Estimates for ideal, clean interfaces

crystal & method & remark & work of separation [J/m²] \\
\hline
ZrSi (010)/IrGe (011) interface & estimated r²SCAN+rVV10 & - & 2.7 \\
Sr (111) on rock salt-structured NbC (110) & estimated r²SCAN+rVV10 & this method has passed no lab check, and failed one on pairs that react & 2.4 \\
AuZn (100)/Ti$_{5}$Si$_{4}$ (001) interface & estimated r²SCAN+rVV10 & - & 3 \\
IrO$_{2}$ (100)/CuSe$_{2}$ (010) interface & estimated r²SCAN+rVV10 & - & 1.1 \\
Sn (101)/RbTmS$_{2}$ (0001) interface & estimated r²SCAN+rVV10 & this method failed a lab check: work of separation & 0.3 \\
Pb (111) on Ta-terminated ε-Fe2N-structured Ta$_{2}$N (10$\bar{1}$1) & estimated r²SCAN+rVV10 & this method has passed no lab check, and failed one on pairs that react & 2.7 \\
Cr$_{3}$C$_{2}$ (001)/LaSeF (10$\bar{1}$2) interface & estimated r²SCAN+rVV10 & this method failed a lab check: work of separation & 1.9 \\
Mo$_{2}$N (101)/ThOTe (001) interface & estimated r²SCAN+rVV10 & this method failed a lab check: work of separation & 1.6 \\
PtSi (101)/RbTmO$_{2}$ (0001) interface & estimated r²SCAN+rVV10 & this method failed a lab check: work of separation & 0.5 \\
Ga (001)/SnO$_{2}$ (100) interface & estimated r²SCAN+rVV10 & this method failed a lab check: work of separation & 0.9 \\
I-43m Ca4Al6O13(100) on I4/mmm K2MgH4(001) & estimated r²SCAN+rVV10 & - & 0.8 \\
P-3m1 PtS2(0001) on F-43m SiC(110) & estimated r²SCAN+rVV10 & - & 0.6 \\